Estimated by a model fitted to DFT

compound  method  remark  W_sep [J/m²]
Im-3m Cr(110) with a Fm-3m Au(111) overlayer  ML-r2SCAN+rVV10  -  3.56
I4/mmm BaO2(001) with an I4/mmm SrGa4(112) overlayer  ML-r2SCAN+rVV10  this method failed a lab check: work of separation  1.18
Ta(110) on Li2SiO3(100) (lithium metasilicate structure)  ML-r2SCAN+rVV10  this method failed a lab check: a work of adhesion's change between two substrates  0.81
Pm-3m LuMg(100) with a Fm-3m Au(111) overlayer  ML-r2SCAN+rVV10  -  3.92
Fm-3m Cs2SnCl6(111) on P-3m1 BaMg2Bi2(0001)  ML-r2SCAN+rVV10  -  0.47
interface between Ce(111) and N-terminated Ti3AlN(111)  ML-r2SCAN+rVV10  this method has passed no lab check, and failed one on pairs that react  3
I41md NbAs(001) on Pnnm RuP2(010)  ML-r2SCAN+rVV10  this method failed a lab check: work of separation  3.88
C2/m In2Ge2O7(111) with a Fm-3m Al(110) overlayer  ML-r2SCAN+rVV10  this method failed a lab check: work of separation  2.66
R-3m CdCl2(0001) with a P4132 Mo3Al2C(110) overlayer  ML-r2SCAN+rVV10  this method failed a lab check: work of separation  0.44
P63/mmc Nb4AlC3(0001) on I4/mcm CsN3(100)  ML-r2SCAN+rVV10  this method failed a lab check: work of separation  1.03
Pm-3m Cu3Au(111) with a P-3m1 ZrTe2(0001) overlayer  ML-r2SCAN+rVV10  -  0.97
Fm-3m MgS(100) with an I-42d AgGaTe2(110) overlayer  ML-r2SCAN+rVV10  -  0.23
Pm-3m HoHg(100) on I4/mcm Zr2Ni(101)  ML-r2SCAN+rVV10  -  2.97
P-3m1 AgScSe2(10-14) with a P63/mmc Zr(10-11) overlayer  ML-r2SCAN+rVV10  this method failed a lab check: work of separation  2.58
P63/m Nb3Se4(10-10) on Pm-3m ScF3(110)  ML-r2SCAN+rVV10  this method failed a lab check: work of separation  0.71
Fm-3m CaTe(100) with a Fm-3m TiN(100) overlayer  ML-r2SCAN+rVV10  this method failed a lab check: work of separation  0.49